Estimates, from a fitted model

For each compound: ML-estimated lattice constant a [Å]; ML-estimated volume per atom [Å³]
Cu$_9$SbTe$_6$ [I4/m]: 10.99 20.9
SnBr$_3$ (tin bromide) [R$\bar{3}$c]: 8.39 34.7
Ba$_8$SrAl$_{5.9}$Ga$_{0.1}$N$_{12}$ [Fd$\bar{3}$m]: 8.88 17.60
Ca-Ce-Bi compound Ca$_{3.4}$Ce$_{0.6}$Bi$_3$ [I$\bar{4}$3d]: 10.19 32.3
KCoCuF$_6$ (potassium cobalt copper fluoride) [P4$_2$/mnm]: 6.86 13.61
Gd-Ti-Bi compound Gd$_3$TiBi$_5$ [P6$_3$/mcm]: 9.16 27.3
Co-Rh-Mn-Al compound CoRhMnAl [Fm$\bar{3}$m]: 5.961 12.95
Ga3Cu [I4/mmm]: 6.31 16.47
LiZnGaF6 [P4_2/mnm, tetragonal]: 4.786 10.81
Cu$_2$EuSiGe [I4/mmm]: 4.200 17.14
Cu-Ti-Sn compound Cu$_{1.19}$Ti$_{1.81}$Sn [Fm$\bar{3}$m]: 6.55 16.58
InCuP$_2$Te$_6$ [P$\bar{3}$1c]: 7.24 28.8
KGaTe$_2$ (potassium gallium telluride) [R$\bar{3}$m]: 8.62 32.5
BiNaSO [P4/nmm]: 4.029 19.45
Al$_{0.9}$C$_{0.1}$ (aluminum carbide) [R$\bar{3}$m]: 9.10 15.58
Cu$_2$Eu$_3$As$_2$Se$_8$ [I$\bar{4}$3d]: 8.91 24.3
PrInPt2 [Fm-3m]: 5.302 21.1
Ce-Os-Sn compound CeOs$_4$Sn$_{12}$ [Im$\bar{3}$]: 9.66 22.2
Co$_{0.1}$Mn$_{0.9}$Cr$_2$O$_4$ (cobalt manganese chromium oxide) [Fd$\bar{3}$m]: 8.75 10.68
K2TiI6 [P4_2/mnm, tetragonal]: 10.14 39.7
Rb2LiNdCl6 [R-3m]: 8.54 28.5
Na$_8$PtS$_6$ (sodium platinum sulfide) [R$\bar{3}$]: 9.20 21.7
Cr$_6$ZnInAs$_2$ (chromium zinc indium arsenide) [Pm$\bar{3}$m]: 5.038 14.90
Ca2WO6 [P42/mnm]: 6.37 13.27
Hf-Sc-Al compound Hf$_{0.09}$Sc$_{0.91}$Al$_3$ [Pm$\bar{3}$m]: 4.056 17.30
Nb-Bi-Pt compound Nb$_5$Bi$_4$Pt$_4$ [I4/m]: 8.48 20.3
Ni$_4$Sb$_{9.8}$Sn$_{2.2}$ [Im$\bar{3}$]: 9.60 22.8
Nd$_4$Ge$_2$S$_3$O$_7$ [I4$_1$/amd]: 10.51 16.28
Y$_7$F$_{12}$Cl$_2$ [P$\bar{6}$]: 7.77 16.14
La$_{0.1}$B$_{0.9}$ (lanthanum boride) [P6$_3$/mmc]: 6.54 9.19
Sc$_2$CuO$_4$ (scandium copper oxide) [Fd$\bar{3}$m]: 7.18 11.15
YTlSe2 [R-3m]: 4.139 28.5